Estimated by a model fitted to DFT

Crystal & Theory & Remark & Work of separation [J/m²] \\
\hline
Pt(110) (Fm$\bar{3}$m)/Al(100) (Fm$\bar{3}$m) & ML-predicted r²SCAN+rVV10 & - & 5.3 \\
Co(10$\bar{1}$0) (P6$_{3}$/mmc)/NiS(11$\bar{2}$0) (R3m) & ML-predicted r²SCAN+rVV10 & - & 2.8 \\
I4/mmm WSi2(101) on Pnma BaCO3(001) & ML-predicted r²SCAN+rVV10 & this method failed a lab check: work of separation & 0.4 \\
Ti$_{5}$Se$_{4}$(100) (I4/m)/Li(110) (Im$\bar{3}$m) & ML-predicted r²SCAN+rVV10 & - & 1.1 \\
Pt3Sn(111) on MoSi2(110) (molybdenum disilicide structure) & ML-predicted r²SCAN+rVV10 & this method has passed no lab check, and failed one on pairs that react & 3.6 \\
HfN(100) (Fm$\bar{3}$m)/TbMg(110) (Pm$\bar{3}$m) & ML-predicted r²SCAN+rVV10 & - & 2 \\
CrO$_{2}$(101) (P4$_{2}$/mnm)/ZrB$_{2}$(11$\bar{2}$0) (P6/mmm) & ML-predicted r²SCAN+rVV10 & - & 3.2 \\
LaGa$_{2}$(10$\bar{1}$2) (P6/mmm)/Ni$_{3}$Sn$_{4}$(001) (C2/m) & ML-predicted r²SCAN+rVV10 & - & 1.9 \\
P42/mnm RuO2(110) on R-3m TlSbTe2(0001) & ML-predicted r²SCAN+rVV10 & this method failed a lab check: work of separation & 0.6 \\
Zr$_{2}$Se(100) (Pnnm)/Ba$_{2}$HfS$_{4}$(110) (I4/mmm) & ML-predicted r²SCAN+rVV10 & this method failed a lab check: work of separation & 0.9 \\
Pd$_{3}$Te$_{2}$(110) (Cmcm)/PrHg(100) (Pm$\bar{3}$m) & ML-predicted r²SCAN+rVV10 & - & 3.1 \\
I23 Bi12SiO20(100) on Pnma SrGd2O4(001) & ML-predicted r²SCAN+rVV10 & - & 1.3 \\